# Properties predicted by machine learning

When Al on Ge's site in MgGeN2 [Pna21] is calculated with ML-r²SCAN with HSE06 band edges (remark: further charges may be stable), the (0/-) level relative to the valence band maximum is 0.84 eV.
When As vacancy in GeAsSe [Pnna] is calculated with ML-DD-RSH-CAM (remark: further charges may be stable), the (0/-) level relative to the valence band maximum is 1.15 eV.
We ran ML-r²SCAN+rVV10 with HSE06 band edges on the In_Cd defect in ordered Mg0.2Cd0.8Te [I-4m2, no. 119] (remark: further charges may be stable) and found that its (0/-) level relative to the valence band maximum is 1.84 eV.
We ran ML-HSE06 on Nb on Si's site in SiP2O7 [P63/m] (remark: further charges may be stable) and found that its (0/-) level relative to the valence band maximum is 5.59 eV.
We ran ML-HSE06 on the Al_Si defect in scandium disilicate (Sc2Si2O7) [C2/m, no. 12] (remark: further charges may be stable) and found that its (0/-) level relative to the valence band maximum is 1.05 eV.
We ran ML-HSE06 on Ru on Mg's site in BaMg2S3 [P-3m1] (remark: further charges may be stable) and found that its (0/-) level relative to the valence band maximum is 2.28 eV.
We ran ML-r²SCAN with HSE06 band edges on the La_Zr defect in ordered Hf0.5Zr0.5O2 [Cmmm, no. 65] (remark: further charges may be stable) and found that its (0/-) level relative to the valence band maximum is 0.65 eV.
When the Al_Ti defect in Mg6TiO8 [Fm-3m, no. 225] is calculated with ML-HSE06 (remark: further charges may be stable), the (0/-) level relative to the valence band maximum is 0.79 eV.